Approximate values: calculated results with some random noise added.

If you need the pair binding energy (neutral pair from neutral constituents, energy cost of separating the pair) for N on O's site next to interstitial H in monoclinic HfO2 (P21/c), approximate HSE gives about 4.79 eV.
If you need the pair binding energy (neutral pair from neutral constituents, energy cost of separating the pair) for the F–vacancy complex (F_O–Vac_O) in c-indium(III) oxide, approximate HSE gives 0.5 eV.
Evaluating the pair binding energy (neutral pair from neutral constituents, energy cost of separating the pair) for the As–Mg complex (As_Ga–Mg_Ga) in GaAs (gallium(III) arsenide) with approximate HSE gives 1.32 eV.
Question: For the C–Ge complex (C_Si–Ge_Si) in 4H-silicon carbide, what is the pair binding energy (neutral pair from neutral constituents, energy cost of separating the pair) in approximate HSE? Answer: 0.2 eV.
Within the approximate HSE approximation, the pair binding energy (neutral pair from neutral constituents, energy cost of separating the pair) for Pt on Si's site next to Se on Si's site in diamond cubic Si (Fd-3m) takes the value about 0.96 eV.
The approximate HSE data give the pair binding energy (neutral pair from neutral constituents, energy cost of separating the pair) for the Sr–vacancy complex (Sr_Zr–Vac_O) in monoclinic zirconium dioxide (P21/c) (remark: the host may rearrange around Sr_Zr(0)) as about 7.08 eV.
Here the pair binding energy (neutral pair from neutral constituents, energy cost of separating the pair) for the Ge–S complex (Ge_Si–S_C) in 4H-silicon carbide is given by approximate HSE as about 0.0 eV.
Our approximate HSE estimate of the pair binding energy (neutral pair from neutral constituents, energy cost of separating the pair) for the N–Sn complex (N_O–Sn_Si) in alpha-quartz silicon dioxide (P3221) is 0.3 eV.
In this work, the pair binding energy (neutral pair from neutral constituents, energy cost of separating the pair) for Ge on Si's site next to Si on C's site in 4H-SiC (P63mc) (remark: Ge_Si–Si_C(0) can rearrange into a lower defect) at the approximate HSE level is about 0.21 eV.
Method: approximate HSE; property: pair binding energy (neutral pair from neutral constituents, energy cost of separating the pair); structure: the Mg–Sn complex (Mg_Zn–Sn_Zn) in ZnO (zinc(II) oxide); value: about -0.5 eV.
The approximate HSE number for the pair binding energy (neutral pair from neutral constituents, energy cost of separating the pair) of the F–Y complex (F_O–Y_Hf) in monoclinic hafnia is 5.64 eV.
Note that the approximate HSE pair binding energy (neutral pair from neutral constituents, energy cost of separating the pair) for Ti on Si's site next to a vacancy of N in β-Si3N4 (P63/m) is about 2.34 eV.
Within the approximate HSE approximation, the pair binding energy (neutral pair from neutral constituents, energy cost of separating the pair) for the Na–vacancy complex (Na_Ca–Vac_Ca) in alpha-calcium fluoride (remark: the host may rearrange around Na_Ca–v_Ca(0); the host may rearrange around v_Ca(0)) takes the value 0.8 eV.
Q: What is the approximate HSE pair binding energy (neutral pair from neutral constituents, energy cost of separating the pair) for the Al–Mg complex (Al_C–Mg_C) in cubic diamond (carbon)? A: about 4.7 eV.
Note on the Be–C complex (Be_B–C_As) in zinc-blende boron arsenide (remark: Be_B–C_As(0) may not be converged): pair binding energy (neutral pair from neutral constituents, energy cost of separating the pair) with approximate HSE is about 0.67 eV.
